Estimated by a model fitted to DFT

Compound & System & Theory & Remark & +3/+2 charge-state transition energy above the VBM [eV] \\
\hline
β-Ga2O3 & single As atom replacing Ga in the first coordination shell of the Mo_Ga substitutional defect & ML-HSE06 & shallow levels aren't counted & 2.45 \\